Rough figures, taken from calculations and perturbed at random

approximate r²SCAN predicts that Sn_i diffusion in germania (P3_121, no. 152) (α-quartz, 4+ charge state) (remark: r2SCAN's barrier changed by -0.35 eV from the smaller supercell to the larger, so it may not be converged in the cell's size) has a migration barrier along [0 0 1] of 0.88 eV.
approximate HSE06 predicts that H_i diffusion in zirconium dioxide (P4_2/nmc, no. 137) (tetragonal, 1- charge state) has a barrier to long-range migration in three dimensions of 1.09 eV.